These calculated values have been blurred a little, so none is exact

| formula | case | method | charge-neutral pair binding energy [eV] |
|---|---|---|---|
| wurtzite GaN | extra H atom between lattice sites adjacent to substitutional Al on the Ga site | approximate HSE06 | -0.6 |